Surrogate-model predictions

ML-predicted r2SCAN+rVV10 gives tetragonal yttrium disilicide (103) grown on cubic copper(I) bromide (110) (remark: this method failed a lab check: work of separation) a work of separation of 0.84 J/m².
ML-predicted r2SCAN+rVV10 predicts that hexagonal niobium gallium carbide (0001) grown on hexagonal LaCu2 (10-11) has a work of separation of 3.18 J/m².
ML-predicted r2SCAN+rVV10 gives tetragonal Gd2BiO2 (001) grown on trigonal MgAl2C2 (10-11) (remark: this method failed a lab check: work of separation) a work of separation of 1.43 J/m².
ML-predicted r2SCAN+rVV10 gives Pna21 BeSiN2(010) on Pnma BaCl2(001) a work of separation of 0.55 J/m².
ML-predicted r2SCAN+rVV10 predicts that hexagonal nickel nitride (10-11) grown on tetragonal cobalt distannide (100) has a work of separation of 3.07 J/m².
ML-predicted r2SCAN+rVV10 gives hexagonal LiPd (10-10) grown on rhombohedral KErS2 (0001) (remark: this method failed a lab check: work of separation) a work of separation of 0.39 J/m².
ML-predicted r2SCAN+rVV10 predicts that monoclinic Cu2SiSe3 (010) grown on cubic potassium hexafluorosilicate (110) has a work of separation of 0.32 J/m².
ML-predicted r2SCAN+rVV10 predicts that tetragonal ditantalum boride (211) grown on orthorhombic zirconium disilicide (001) has a work of separation of 3.87 J/m².
ML-predicted r2SCAN+rVV10 gives trigonal CaCd2Sb2 (0001) grown on cubic lead fluoride (111) a work of separation of 0.42 J/m².
ML-predicted r2SCAN+rVV10 predicts that P6/mmm ScB2(10-11) on Fm-3m ErSb(100) has a work of separation of 1.6 J/m².
ML-predicted r2SCAN+rVV10 gives P-6m2 NbN(10-11) on P63/mcm Zr5Ge3(10-10) a work of separation of 3.48 J/m².
ML-predicted r2SCAN+rVV10 predicts that R-3 CaSnO3(10-14) on I-42d MgGeAs2(110) has a work of separation of 1.32 J/m².
ML-predicted r2SCAN+rVV10 gives monoclinic cobalt monogermanide (100) grown on hexagonal niobium diboride (11-20) a work of separation of 3.38 J/m².
ML-predicted r2SCAN+rVV10 predicts that P42/mnm RuO2(100) on Fm-3m ZrO2(111) (remark: this method failed a lab check: work of separation) has a work of separation of 2.07 J/m².
ML-predicted r2SCAN+rVV10 gives the interface between sodium (110) and α-cristobalite-type silica (101) (remark: this method failed a lab check: a work of adhesion's change between two substrates) a work of separation of 0.35 J/m².
ML-predicted r2SCAN+rVV10 predicts that tetragonal barium peroxide (001) grown on orthorhombic aluminum tetraoxycarbide (110) has a work of separation of 0.66 J/m².
ML-predicted r2SCAN+rVV10 gives Fm-3m Au(111) on Pm-3m LaPb3(100) a work of separation of 2.09 J/m².
ML-predicted r2SCAN+rVV10 predicts that cubic iron (100) grown on rhombohedral trinickel diselenide (10-11) has a work of separation of 2.52 J/m².
ML-predicted r2SCAN+rVV10 gives cubic ThRh3 (110) grown on orthorhombic strontium pyrotantalate (010) (remark: this method failed a lab check: work of separation) a work of separation of 1.53 J/m².
ML-predicted r2SCAN+rVV10 gives trigonal IrGe4 (10-10) grown on tetragonal cobalt distannide (101) a work of separation of 1.67 J/m².
ML-predicted r2SCAN+rVV10 gives cubic nickel monoaluminide (111) grown on tetragonal Ti5Se4 (110) a work of separation of 1.83 J/m².
ML-predicted r2SCAN+rVV10 predicts that hexagonal zirconium diboride (10-11) grown on hexagonal technetium (0001) has a work of separation of 4.42 J/m².
ML-predicted r2SCAN+rVV10 gives tetragonal Ta3B2 (100) grown on hexagonal zinc (10-10) a work of separation of 3.24 J/m².
ML-predicted r2SCAN+rVV10 predicts that Pnnm CuSe2(001) on P63mc AlN(10-10) (remark: this method failed a lab check: work of separation) has a work of separation of 1.46 J/m².
ML-predicted r2SCAN+rVV10 gives tungsten (111) (Im-3m) grown on trigonal CaZn2As2 (10-11) (remark: this method failed a lab check: work of separation) a work of separation of 2.19 J/m².
ML-predicted r2SCAN+rVV10 predicts that P4/mmm MnGa(001) on Pm-3m SrTiO3(100) (remark: this method failed a lab check: work of separation) has a work of separation of 2.52 J/m².
ML-predicted r2SCAN+rVV10 gives cubic cobalt (111) grown on tetragonal hafnium oxide (101) (remark: this method failed a lab check: work of separation) a work of separation of 1.42 J/m².
ML-predicted r2SCAN+rVV10 gives cubic silver bromide (110) grown on cubic sodium bromide (110) a work of separation of 0.81 J/m².
ML-predicted r2SCAN+rVV10 predicts that cubic YRh2 (111) grown on rhombohedral diyttrium carbide (0001) has a work of separation of 2.42 J/m².
ML-predicted r2SCAN+rVV10 gives cubic rhodium silicide (110) grown on cubic lanthanum antimonide (100) a work of separation of 1.51 J/m².
ML-predicted r2SCAN+rVV10 predicts that orthorhombic platinum digermanide (101) grown on cubic cobalt (111) has a work of separation of 2.93 J/m².
ML-predicted r2SCAN+rVV10 gives Mo(110) on VN(110) (rock salt structure) (remark: this method has passed no lab check, and failed one on pairs that react) a work of separation of 4.35 J/m².